| compound | space group | system | functional | remark | result |
|---|---|---|---|---|---|
| CuYTe2 | P3m1 | substitutional arsenic impurity at the tellurium site, growth conditions giving the lowest defect formation energy | ML-r2SCAN+rVV10 with HSE06 band edges | further charges may be stable | E_form (EF at midgap) 0.30 eV |
| crystalline MoZr in contact with a-ZrO2 | - | - | ML-r²SCAN | a learned potential made the glass | W_sep (unrelaxed) 3.94 J m-2 |
| tungsten hexafluoride (WF6) | Im-3m | - | ML-r2SCAN+rVV10 | - | hole effective mass mh* 10.2 m_e |
| Co2Dy4CaSrO10 | P-1 | - | ML-r2SCAN+U | - | hole effective mass mh* 9.7 m_e |
| antimony telluride (Sb2Te3) | C2/m | substitutional oxygen impurity at the antimony site, growth conditions giving the lowest defect formation energy | ML-r2SCAN+rVV10 with HSE06 band edges | further charges may be stable | E_form (EF at midgap) 1.24 eV |
| ZnS0.4375Te0.5625/AlAs on GaAs(001) | - | - | ML-HSE06 + SOC | this method failed a lab check | valence band offset Ev(first layer) − Ev(second layer) 0.24 eV |
| V2MgSrO7 | P-1 | vacancy on the strontium sublattice, growth conditions giving the lowest defect formation energy | ML-r2SCAN with HSE06 band edges | further charges may be stable | E_form (EF at midgap) 2.49 eV |
| Ga4ZnRh3Y2 | P-4m2 | - | ML-r²SCAN | - | bulk modulus K 122 GPa |
| KCl(100) [Fm-3m] on top of Ru(10-11) [P63/mmc], coincidence cell 3 | - | - | ML-r2SCAN+rVV10 | this method failed a lab check | ideal work of separation (W_sep) 0.70 J m-2 |
| IrCr(111) | Cmcm | - | ML-r²SCAN | - | vacuum work function 4.70 eV |
| AlAuSe2 | I-42d | Al–Au exchange defect, charge: 0 | ML-r²SCAN | - | antisite pair formation energy (nearby sites) 0.65 eV |
| Cu4Zr2Sr3BaS10 | I-4m2 | - | ML-optB86b-vdW | - | predicted energy band gap 0.88 eV |
| interface of In0.25Ga0.75As0.3125Sb0.6875 with AlAs1−xSbx (x = 0.875) grown on GaSb(001) | - | - | ML-HSE06 + SOC | this method failed a lab check | conduction band offset Ec(second layer) − Ec(first layer) 0.81 eV |
| AgBaKTe(100) | Fdd2 | - | ML-r²SCAN | - | IP 3.41 eV |
| CoCaF4 | I41/a | - | ML-r2SCAN+U | - | effective mass of electrons 22.6 m_e |
| AuBaP | Cmcm | - | ML-r2SCAN+rVV10 | - | ΔHf -0.98 eV/atom |
| amorphous B13.4Si13.4Al11.5O56N5.5 | - | - | ML-r2SCAN+rVV10 | a learned potential made the glass | formation energy per atom (E_form) -2.68 eV/atom |
| Bi3ScSr2Na2K2 | I-4 | - | ML-HSE06 | - | predicted energy band gap 0.94 eV |
| amorphous Ge-Ta-Sc-O (cation ratio Ge:Ta:Sc = 71:16:13) | - | - | an ML model of a learned potential | - | density ρ 4.05 g cm⁻³ |
| BAs(001) contacted by HfSi2 | - | - | ML-r2SCAN with HSE06 band edges | this method failed a lab check | n-type Schottky barrier 1.19 eV |
| P63/mmc Er(0001) on P-3m1 BaMg2P2(10-11) | - | - | ML-r2SCAN+rVV10 with HSE06 band edges | this method failed a lab check; 4f levels left out | n-type Schottky barrier 0.02 eV |
| BeYCsF6(10-1) | P21/m | - | ML-r2SCAN+U | - | IP 8.47 eV |
| Li2Te(110) [Fm-3m]/TiO2(112) [I41/amd] heterostructure | - | - | ML-r2SCAN+rVV10 with HSE06 band edges | - | valence band offset Ev(film) − Ev(substrate) 2.87 eV |
| amorphous (Ga0.5Bi0.5)2O3 | - | - | ML-r2SCAN+rVV10 | a learned potential made the glass | Young's modulus of elasticity 60 GPa |
| sodium calcium pyrophosphate (Na2CaP2O7) | P-1 | Na–P exchange defect, charge: 0 | ML-r²SCAN | - | antisite pair formation energy (nearby sites) 4.50 eV |
| Au3Nb in contact with a-HfO2, with 7 O/nm² at the interface | - | - | ML-r²SCAN | a learned potential made the glass; this method failed a lab check | Φm,eff 5.51 eV |
| Os(0001)/scheelite-type CaMoO4(001) | - | - | ML-r2SCAN+rVV10 | this method failed a lab check | separation work 1.00 J m-2 |
| VNiO4 | Pna21 | - | ML-r2SCAN+U | - | predicted energy band gap 0.46 eV |
| Li7SmHf2O9 | P3m1 | - | ML-r²SCAN | without LO-TO splitting | highest optical phonon frequency at Γ 749 cm^-1 |
| TaInO | Cm | - | ML-r2SCAN+U | - | bulk modulus K 113 GPa |
| Hf19C16As4(106) | C2/m | - | ML-r²SCAN | - | surface energy 1.61 J m-2 |
| SnAl3CdAs5 | C2221 | temperature: 300 | ML-r²SCAN | - | r2SCAN-BTE orientationally averaged lattice thermal conductivity at room temperature in the isotopically pure limit 13.2 W m⁻¹ K⁻¹ |